Machine-learning estimates, not calculations

Compound & Method & Remark & Work of separation [J/m²] \\
\hline
YB4 (100) [P4/mbm]/Tb (0001) [P63/mmc] interface & surrogate r²SCAN+rVV10 & - & 3 \\
HfN (100) [Fm-3m]/CaTi2O4 (001) [Cmcm] interface & surrogate r²SCAN+rVV10 & - & 1.9 \\
Ti6O (0001) [P-31c]/LaPd3 (111) [Pm-3m] interface & surrogate r²SCAN+rVV10 & - & 3.7 \\
Nb3Te (110) [Pm-3n]/TiCoSb (110) [F-43m] interface & surrogate r²SCAN+rVV10 & this method failed a lab check: work of separation & 3.6 \\
CaMg2Sb2 (0001) [P-3m1]/AlF3 (0001) [R-3c] interface & surrogate r²SCAN+rVV10 & - & 1.1 \\
Fm-3m PmPo(100) on P63/m LaBr3(11-20) & surrogate r²SCAN+rVV10 & this method failed a lab check: work of separation & 0.6 \\
BaMg2As2 (0001) [P-3m1]/KTbS2 (10-11) [R-3m] interface & surrogate r²SCAN+rVV10 & - & 0.6 \\
Lu2Sn2O7 (110) [Fd-3m]/ScAlO3 (001) [Pnma] interface & surrogate r²SCAN+rVV10 & - & 1.4 \\
WSe2 (0001) [P63/mmc]/GaN (110) [F-43m] interface & surrogate r²SCAN+rVV10 & - & 0.4 \\
DyH2 (111) [Fm-3m]/Sc3InN (111) [Pm-3m] interface & surrogate r²SCAN+rVV10 & - & 2.1 \\
Fm-3m AgCl(100) on Fm-3m LuN(100) & surrogate r²SCAN+rVV10 & - & 0.9 \\
HfB2 (10-11) [P6/mmm]/Ti3O (0001) [P-31c] interface & surrogate r²SCAN+rVV10 & - & 4.5 \\
Nb3Al2C (100) [P4132]/ZrSiS (001) [P4/nmm] interface & surrogate r²SCAN+rVV10 & - & 1.8 \\
TaC (100) [Fm-3m]/Sr3SnO (100) [Pm-3m] interface & surrogate r²SCAN+rVV10 & - & 1.4 \\
I4/mcm CuAl2(110) on P-4m2 AlGaAs2(001) [zincblende (100)] & surrogate r²SCAN+rVV10 & this method failed a lab check: work of separation & 1.3 \\
PdSi (011) [Pnma]/Bi2O2Te (112) [I4/mmm] interface & surrogate r²SCAN+rVV10 & this method failed a lab check: work of separation & 1.6 \\
ZrSi2 (010) [Cmcm]/LaAlO3 (110) [Pm-3m] interface & surrogate r²SCAN+rVV10 & this method failed a lab check: work of separation & 1.9 \\
InGaAs2 (001) [P-4m2] [zincblende (100)]/Mg2NF (001) [I41/amd] interface & surrogate r²SCAN+rVV10 & - & 1 \\
FeNi3 (111) [Pm-3m]/CaPdF6 (01-12) [R-3] interface & surrogate r²SCAN+rVV10 & this method failed a lab check: work of separation & 1.9 \\
P6/mmm LaGa2(10-12) on Pm-3n Nb3Sn(100) & surrogate r²SCAN+rVV10 & - & 2.9 \\
PbWO4 (001) covered by Sb (0001) & surrogate r²SCAN+rVV10 & this method failed a lab check: a work of adhesion's change between two substrates & 0.3 \\
Ir2Si (001) [Pnma]/Ru (10-10) [P63/mmc] interface & surrogate r²SCAN+rVV10 & - & 4.5 \\
C2/m Nb6C5(11-1) on Pnnm CuSe2(010) & surrogate r²SCAN+rVV10 & - & 3.1 \\
Cs2S (001) [Pnma]/CaSnO3 (10-14) [R-3] interface & surrogate r²SCAN+rVV10 & - & 0.8 \\